Task: estimate the ML-r2SCAN meta-GGA result for SmBi2O4Br (No. 44) (temp. 300 K).
Answer: phonon thermal conductivity of the isotopically pure crystal 5 W/(m K)

Task: estimate the ML-r2SCAN meta-GGA result for Al3RhO6 (Pc) (at 300 K).
Answer: phonon thermal conductivity of the isotopically pure crystal 20 W/(m K)